Output of a DFT surrogate for known or invented materials

| formula | space group | system | functional | remark | result |
|---|---|---|---|---|---|
| monoclinic PdAl4O8 | C2/m | Ba substituting for Pd (Ba_Pd), at the defect's most favorable μ limit | ML-r2SCAN with HSE06 band edges | further charges may be stable | formation energy ΔE_f with the Fermi level at the center of the bandgap 6.0 eV |
| orthorhombic ZnCu3TlS3 | Pmm2 | S self-interstitial (S_i), at the defect's most favorable μ limit | ML-r2SCAN+rVV10 with HSE06 band edges | further charges may be stable | formation energy ΔE_f with the Fermi level at the center of the bandgap 1.6 eV |
| orthorhombic Zn4Mg5O9 | Cmc21 | F substituting for O (F_O), at the defect's most favorable μ limit | ML-r2SCAN+rVV10 with HSE06 band edges | further charges may be stable | formation energy ΔE_f with the Fermi level at the center of the bandgap -0.2 eV |
| rhombohedral ordered Cs0.5Rb0.5GaBr4 | R-3 | Cs vacancy (V_Cs), at the defect's most favorable μ limit | ML-r2SCAN+rVV10 with HSE06 band edges | further charges may be stable | formation energy ΔE_f with the Fermi level at the center of the bandgap 0.5 eV |
| rhombohedral ordered LiTa0.75Nb0.25O3 | R3 | Al substituting for Ta (Al_Ta) | an ML model of the study of a defect (r2SCAN, against HSE06's band edges) | further charges may be stable | E_form (mid-gap Fermi level, growth conditions favoring the defect) 1.2 eV |
| orthorhombic PdLi2P2O7 | Imma | Pd vacancy (V_Pd), at the defect's most favorable μ limit | ML-r2SCAN with HSE06 band edges | further charges may be stable | formation energy ΔE_f with the Fermi level at the center of the bandgap 1.3 eV |
| Sb2Se3 | Pnma | W on Sb's site, in the growth that favours it most | ML-r2SCAN+rVV10 with HSE06 band edges | further charges may be stable | formation energy ΔE_f with the Fermi level at the center of the bandgap 1.9 eV |
| monoclinic SnCdAg2Se2S2 | C2 | H in an interstitial position (H_i) | an ML model of the study of a defect (r2SCAN+rVV10, against HSE06's band edges) | further charges may be stable | E_form (mid-gap Fermi level, growth conditions favoring the defect) 1.1 eV |
| Bi3PSe3 | P21/m | Pd on Bi's site | an ML model of the study of a defect (r2SCAN+rVV10, against HSE06's band edges, with one trapped carrier's self-interaction removed) | further charges may be stable | E_form (mid-gap Fermi level, growth conditions favoring the defect) 1.3 eV |
| Y2O3 | P-3m1 | interstitial Na, in the growth that favours it most | ML-r2SCAN with HSE06 band edges | further charges may be stable | formation energy ΔE_f with the Fermi level at the center of the bandgap 1.2 eV |
| monoclinic TaGaSrO5 | C2/c | Ti substituting for Ta (Ti_Ta), at the defect's most favorable μ limit | ML-r2SCAN with HSE06 band edges | further charges may be stable | formation energy ΔE_f with the Fermi level at the center of the bandgap 0.4 eV |
| tetragonal strontium tin oxide | I4/mcm | F substituting for O (F_O), at the defect's most favorable μ limit | ML-r2SCAN with HSE06 band edges | further charges may be stable | formation energy ΔE_f with the Fermi level at the center of the bandgap -0.5 eV |
| ZrF4 | P21/c | S on F's site, in the growth that favours it most | ML-r2SCAN with HSE06 band edges | further charges may be stable | formation energy ΔE_f with the Fermi level at the center of the bandgap 2.3 eV |
| AgYW2O8 | P2/c | F on O's site, in the growth that favours it most | ML-r2SCAN with HSE06 band edges | further charges may be stable | formation energy ΔE_f with the Fermi level at the center of the bandgap 1.0 eV |
| monoclinic MoTmO4F | C2/m | Nb substituting for Mo (Nb_Mo), at the defect's most favorable μ limit | ML-r2SCAN with HSE06 band edges | further charges may be stable | formation energy ΔE_f with the Fermi level at the center of the bandgap 2.5 eV |
| wurtz-stannite CdAg2SiS4 | - | Cd vacancy (V_Cd), at the defect's most favorable μ limit | ML-r2SCAN with HSE06 band edges | further charges may be stable | formation energy ΔE_f with the Fermi level at the center of the bandgap 0.5 eV |